Estimates for ideal, clean interfaces

Formula  Functional  Remark  Reversible work per unit area to separate the interface into two free surfaces [J/m2]
AgMg(110) deposited on PbWO4(101)  estimated r²SCAN+rVV10  this method failed a lab check: a work of adhesion's change between two substrates  0.81